Calculated results with some random noise added

approximate HSE06 predicts that Zr on Hf's site next to interstitial H in monoclinic HfO2 has a binding energy associated with Zr_Hf(0) + H_i(+1) → Zr_Hf–H_i(+1) of -0.31 eV.
approximate HSE06 predicts that the nearest-neighbour pair of substitutional P on the S site and Ti at a site normally held by Mo in 2H-MoS2 has a binding energy of the neutral pair of -0.28 eV.
approximate HSE06 predicts that O occupying one Se site paired with a single Re atom replacing W at nearest-neighbour distance in bulk 2H-WSe2 (remark: the donor level of Re_W is probably too deep) has a complex binding energy, O_Se(0) + Re_W(-1) → O_Se–Re_W(-1) of 0.36 eV.
approximate HSE06 gives the C_N-Mg_Al pair in wurtzite AlN (remark: C_N–Mg_Al(+5) can rearrange into a lower defect; C_N–Mg_Al(+5) may not be converged; C_N(+5) may not be converged) a binding energy when E_F lies at the valence band's top of 2.76 eV.
approximate HSE06 gives the F_O-Zn_Sn complex in rutile SnO2 a reaction energy gain for F_O(+1) + Zn_Sn(-1) → F_O–Zn_Sn(0) of 1.11 eV.
approximate HSE06 predicts that the Ti vacancy next to one F atom in place of a host O atom in anatase TiO2 (I41/amd) has a complex binding energy for total charge -3 of 1.01 eV.
approximate HSE06 predicts that Al substituting for Y as a nearest neighbour of Al at a site normally held by Y in cubic Y2O3 (Ia-3) has a binding energy, neutral complex from neutral partners of 0.5 eV.
approximate HSE06 gives the B_Si substitutional defect and a vacant Si site on neighbouring sites in 4H-SiC (remark: B_Si–v_Si can rearrange into a lower defect; v_Si can rearrange into a lower defect) a pair binding energy (B_Si(-1) + v_Si(-1) → B_Si–v_Si(-2)) of 0.04 eV.